Estimates from a network trained on simulations for materials that may not exist (not simulated directly).

We ran ML-DFT-r2SCAN on Cr6Ni7Pd10Sn8 (Amm2) and found that its electrical resistivity times electron mean free path (ρ·λ) for transport along the best axis is 17.3 ×10⁻¹⁶ Ω m².
When AuSi3Sn4 (C2) is calculated with ML-r2SCAN+rVV10, the electrical resistivity times electron mean free path (ρ·λ) for transport along the best axis is 26.8 ×10⁻¹⁶ Ω m².
We ran ML-DFT-r2SCAN on Al2Ni3Y (P6/mmm) and found that its electrical resistivity times electron mean free path (ρ·λ) for transport along the best axis is 5.94 ×10⁻¹⁶ Ω m².
We ran ML-r2SCAN+U on CdBiCr2O8 (F222) and found that its electrical resistivity times electron mean free path (ρ·λ) for transport along the best axis is 199 ×10⁻¹⁶ Ω m².
We ran ML-DFT-r2SCAN on Sc3Se2Y (C2/m) and found that its electrical resistivity times electron mean free path (ρ·λ) for transport along the best axis is 30.3 ×10⁻¹⁶ Ω m².
We ran ML-DFT-r2SCAN on Ag6Rh5Y10Zn (Pmmm) and found that its electrical resistivity times electron mean free path (ρ·λ) for transport along the best axis is 14.3 ×10⁻¹⁶ Ω m².
When Au3Hf2Si (P63/mmc) is calculated with ML-DFT-r2SCAN, the electrical resistivity times electron mean free path (ρ·λ) for transport along the best axis is 13.6 ×10⁻¹⁶ Ω m².
When Ga3MoW12Zn8 (Pmmm) is calculated with ML-DFT-r2SCAN, the electrical resistivity times electron mean free path (ρ·λ) for transport along the best axis is 12.8 ×10⁻¹⁶ Ω m².